Estimates from a network trained on simulations for known or invented materials (not calculations):

ML-r2SCAN+rVV10 gives tetragonal Hf3Te2(001) with a cubic La2O3(110) overlayer (remark: this method failed a lab check) an ideal work of separation of 0.38 J/m2. ML-r2SCAN+rVV10 predicts that cubic BaSnO3(100) with a hexagonal PtSb(10-11) overlayer (remark: this method failed a lab check) has an ideal work of separation of 1.40 J/m2. ML-r2SCAN+rVV10 predicts that Fm-3m Co(111) on F-43m SiC(110) (remark: this method failed a lab check) has an ideal work of separation of 3.65 J/m2. ML-r2SCAN+rVV10 predicts that cubic BaZrO3(100) with a cubic AlAs(110) overlayer (remark: this method failed a lab check) has an ideal work of separation of 1.00 J/m2. ML-r2SCAN+rVV10 predicts that cubic BAs(110) with a bcc Mo(110) overlayer, lattice match 3 (remark: this method failed a lab check) has an ideal work of separation of 3.28 J/m2. ML-r2SCAN+rVV10 gives P6322 Ni3N(0001) on Pca21 ZrO2(210) (remark: this method failed a lab check) an ideal work of separation of 1.74 J/m2. ML-r2SCAN+rVV10 gives orthorhombic MgB4(100) with an orthorhombic Ag3Sn(100) overlayer (remark: this method failed a lab check) an ideal work of separation of 1.18 J/m2. ML-r2SCAN+rVV10 gives monoclinic ZrTe3(001) with a hexagonal Si3N4(10-10) overlayer (remark: this method failed a lab check) an ideal work of separation of 0.58 J/m2. ML-r2SCAN+rVV10 gives tetragonal Y2BiO2(001) with an orthorhombic NiSi(111) overlayer (remark: this method failed a lab check) an ideal work of separation of 2.80 J/m2. ML-r2SCAN+rVV10 gives cubic FeSi(100) with a fcc Cu(100) overlayer (remark: this method failed a lab check) an ideal work of separation of 3.46 J/m2. ML-r2SCAN+rVV10 gives hexagonal InGaO3(0001) with an orthorhombic Ag2GeS3(010) overlayer (remark: this method failed a lab check) an ideal work of separation of 0.85 J/m2. ML-r2SCAN+rVV10 predicts that hexagonal MoSe2(0001) with a trigonal Pr2O3(0001) overlayer (remark: this method failed a lab check) has an ideal work of separation of 0.39 J/m2. ML-r2SCAN+rVV10 gives cubic SrTiO3(110) with a monoclinic ZnV2O6(001) overlayer (remark: this method failed a lab check) an ideal work of separation of 1.09 J/m2. ML-r2SCAN+rVV10 predicts that Fd-3m Si(111) on Pnma YCuS2(100) (remark: this method failed a lab check) has an ideal work of separation of 1.31 J/m2. ML-r2SCAN+rVV10 gives Pbcn V2C(110) on P-421m BaS3(001) (remark: this method failed a lab check) an ideal work of separation of 4.45 J/m2. ML-r2SCAN+rVV10 gives monoclinic As2Te3(001) with a hexagonal MnBi(10-11) overlayer (remark: this method failed a lab check) an ideal work of separation of 1.19 J/m2.